Properties predicted by machine learning for real and hypothetical materials (not simulated directly):

ML-DFT-r2SCAN run on triclinic BiScO₂Te in P1̄ (remark: without LO-TO splitting) finished: maximum zone-center phonon frequency (no LO-TO splitting) = 551 cm^-1
ML-r²SCAN+rVV10 run on cubic Ac₄H₂I₆Br₃Cl (110) in F4̄3m finished: valence band maximum below the vacuum level = 6.48 eV
ML-DFT-r2SCAN run on amorphous SiO₂/HfO₂ interface modified by an oxide layer of 75 at.% Pb and 25 at.% Ag on a cation basis (remark: a learned potential made the glass; this method failed a lab check; the HfO2 is largely crystalline) finished: threshold voltage shift = -0.926 V
ML-RPBE run on rhombohedral Ge₃CrS₆ (112̄6) in R3̄ finished: ΔE_H (RPBE) = -0.04 eV
ML-DFT-r2SCAN run on SrCN2 in R3c, (01-15) surface finished: valence band maximum below the vacuum level = 4.28 eV
ML-r²SCAN+U, with HSE06's ε∞ run on triclinic BAsO₄ in P1̄ finished: static dielectric constant κ = 5.57
ML-r²SCAN with HSE06 band edges run on GaAs(110) with a LaNi₃ overlayer (remark: this method failed a lab check) finished: Ec − EF at the interface = 0.55 eV
ML-DFT-r2SCAN run on cubic Be₆CeO₈ in Fm3̄m finished: ε∞ (r2SCAN) = 3.68
ML-DFT-r2SCAN run on triclinic NaSr₈Sb₁₂PbO₄₀ in P1̄ finished: compression modulus = 119 GPa
ML-DFT-r2SCAN run on Ca(SH)2 in Pnnm finished: G-modulus = 11.3 GPa
ML-DFT-HSE06 run on tetragonal Ta₂RuPtSn₂ in I4̄2d, vanadium at the Sn position (remark: further charges may be stable) finished: acceptor ionization energy (0/1−) = 0.55 eV
ML-r²SCAN with HSE06's shift run on amorphous Ga30Se35Te35 (remark: a learned potential made the glass; this method failed a lab check) finished: estimated optical band gap (Tauc) = 0.96 eV